Values estimated by a neural network for known or invented materials.

Q: What does ML-r2SCAN+rVV10 with HSE06 band edges give for 1L-BiOI on a RhTe2 electrode (remark: this method failed a lab check)?
A: The barrier height ΦBn is 0.19 eV.

Task: estimate the ML-DFT-r2SCAN result for Zr2MnCu (space group Fm-3m).
Answer: plasma energy ħω_p 4.37 eV

Q: What does ML-DFT-r2SCAN give for a-Co0.59Fe0.24B0.17 (remark: a learned potential made the glass)?
A: The density ρ is 8.14 g/cm³.

Q: What does ML-DFT-r2SCAN give for a Be2GeO4(001) slab (space group Imma, no. 74) (from the bulk band edges)?
A: The ionisation energy is 8.01 eV.

Task: estimate the ML-DFT-r2SCAN result for non-crystalline phosphorus tantalum oxynitride (Ta/(P+Ta) = 0.32, N/(N+O) = 0.54) (remark: a learned potential made the glass).
Answer: DC dielectric constant 11.5

Q: What does ML-DFT-HSE06 give for Sr2MgIrO6 (space group R-3m, no. 166)?
A: The predicted band-gap energy is 1.73 eV.

Task: estimate the ML-DFT-HSE06 result for amorphous As22Sb13S65 (remark: a learned potential made the glass).
Answer: predicted Eg excluding tail states 2.43 eV

Task: estimate the ML-DFT-r2SCAN result for the (111) surface of DyYGaAlO6 (space group P-1).
Answer: Ead of H using r²SCAN 0.19 eV

Q: What does ML-DFT-r2SCAN give for the Ni host with Nb solute at T = 400 K?
A: The Gibbs energy of GB segregation is -0.62 eV.

Task: estimate the ML-DFT-HSE06 result for CeAu2Ga2 (space group P4/nmm, no. 129).
Answer: predicted band-gap energy 0.00 eV

Task: estimate the ML-r2SCAN with hybrid band edges result for Al0.6Sn0.4O1.7 deposited on 4H-SiC (remark: a learned potential made the glass; this method failed a lab check).
Answer: electron barrier from 4H-SiC into Al0.6Sn0.4O1.7 -0.98 eV

Task: estimate the ML-DFT-r2SCAN result for the (10-1) surface of Nb2O3I4 (space group C2/c).
Answer: ionisation energy 5.97 eV

Q: What does ML-DFT-r2SCAN give for dilute-limit Ba incorporation in fcc palladium?
A: The solution energy relative to the elemental solute is 0.56 eV.

Task: estimate the ML-DFT-r2SCAN result for HfPt3 on top of ZnS (110).
Answer: interface energy 1.44 J/m^2

Q: What does ML-DFT-HSE06 give for LaAlH6 (space group R-3m, no. 166)?
A: The electronic dielectric constant is 5.38.

Q: What does ML-DFT-r2SCAN give for the Ni host with Os solute at T = 550 K?
A: The Gibbs energy of GB segregation is -0.15 eV.

Task: estimate the ML-DFT-r2SCAN result for BaCaTa3NbSi8O28 (space group P1, no. 1).
Answer: electronic dielectric permittivity εel (r2SCAN meta-GGA) 3.07

Q: What does ML-DFT-r2SCAN give for GaCuZn2Au2Ge2Te8 (space group P-4, no. 81) (temperature: 300)?
A: The Tr(κL)/3 of the isotopically pure material at room temperature (BTE, r2SCAN functional) is 0.57 W m-1 K-1.

Q: What does ML-r2SCAN+rVV10 give for amorphous Te41In28Y18Mg13 oxide (remark: a learned potential made the glass)?
A: The ΔE_form is -2.02 eV atom⁻¹.

Task: estimate the ML-DFT-r2SCAN result for CsLaGe2O6 (space group C2/c).
Answer: hole eff. mass 6.0 mₑ

Q: What does ML-r2SCAN+rVV10 give for non-crystalline Ti0.37Nb0.36Al0.17Sr0.1O1.99 (remark: a learned potential made the glass)?
A: The ΔE_form is -3.12 eV atom⁻¹.

Q: What does ML-DFT-r2SCAN give for a TiNb4In(001) slab (space group C2/m, no. 12)?
A: The work function Φ is 4.26 eV.

Q: What does ML-HSE06 + spin-orbit coupling give for the In0.375Ga0.625As0.8125Sb0.1875–InP heterointerface, pseudomorphic on GaAs(001) (remark: this method failed a lab check)?
A: The hole barrier from In0.375Ga0.625As0.8125Sb0.1875 into InP is 0.75 eV.

Q: What does ML-r2SCAN+rVV10 give for HfSeS (space group P321, no. 150)?
A: The Tr(κL)/3 of the isotopically pure material at room temperature (BTE, r2SCAN functional) is 7.4 W m-1 K-1.

Task: estimate the ML-r2SCAN+rVV10 result for the monoclinic ZrTe3 (001)/orthorhombic Ca2SnO4 (010) interface (remark: this method failed a lab check).
Answer: separation work 0.43 J/m^2

Q: What does ML-DFT-r2SCAN give for Y3Mg3Ir2Pd (space group P-62m, no. 189)?
A: The plasma energy ħω_p is 3.27 eV.

Q: What does ML-r2SCAN+U give for Ca2ThO4 (space group P4_2/nnm, no. 134)?
A: The shear modulus is 47.9 GPa.

Q: What does ML-DFT-r2SCAN give for Ca2As2O7 (space group C2/m)?
A: The hole eff. mass is 3.6 mₑ.

Q: What does ML-DFT-r2SCAN give for a Bi3Zn2Sb3Te14(11-20) slab (space group R-3m, no. 166)?
A: The γ_surf is 0.24 J/m^2.

Task: estimate the ML-DFT-r2SCAN result for Zr4NbBi2 (space group I4/mcm, no. 140).
Answer: predicted band-gap energy 0.00 eV

Q: What does ML-DFT-r2SCAN give for YPd12Sn3 (space group P4/mmm)?
A: The predicted band-gap energy is 0.00 eV.

Task: estimate the ML-r2SCAN on a learned potential's paths result for Sr migration by the vacancy mechanism in Sr2ScHO3 (space group P4/nmm) (charge: 2, path: the easiest).
Answer: migration energy barrier 1.49 eV